These calculated values have been blurred a little, so none is exact

When an Al–F defect pair (Al(Ge)–F(O)) in rutile germanium dioxide is calculated with approximate HSE06 hybrid DFT, the binding energy (positive if they attract) (Fermi level at the conduction band's bottom) is 0.64 eV.

When Li on Ga's site next to Mg on Ga's site in wurtzite GaN (P63mc) is calculated with approximate HSE06 hybrid DFT, the binding energy (positive if they attract) (Li_Ga(0) + Mg_Ga(-1) → Li_Ga–Mg_Ga(-1)) is -0.36 eV.

We ran approximate r2SCAN meta-GGA on interstitial F (F(i)) diffusion in ordered zinc-blende Si0.5Ge0.5 (q = -1) and found that its migration barrier (in all three dimensions) is 1.07 eV.

When a vacancy–H defect pair (V(Ge)–H(i)) in Ge (germanium) is calculated with approximate HSE06 hybrid DFT, the binding energy (positive if they attract) (v_Ge(-1) + H_i(+1) → v_Ge–H_i(0)) is 1.93 eV.

When a C–vacancy defect pair (C(B)–V(B)) in c-boron nitride is calculated with approximate HSE06 hybrid DFT, the binding energy (positive if they attract) (C_B(+1) + v_B(0) → C_B–v_B(+1)) is 0.26 eV.

We ran approximate HSE06 hybrid DFT on a C–Si defect pair (C(O)–Si(In)) in c-indium oxide (remark: C_O–Si_In(+3) has rearranged away from the named sites; at or just beyond a band edge in HSE06) and found that its transition level above valence band (+3/0) is 2.8 eV.

When a B–C defect pair (B(C)–C(i)) in cubic C (carbon) (Fd-3m) is calculated with approximate HSE06 hybrid DFT, the transition level above valence band (-1/-2) is 5.35 eV.

We ran approximate HSE06 hybrid DFT on N migration by the vacancy mechanism in Al2O3 (R-3c) (corundum, on O's site, paired with a vacancy of O, charge +1) and found that its migration barrier (in all three dimensions) is 2.13 eV.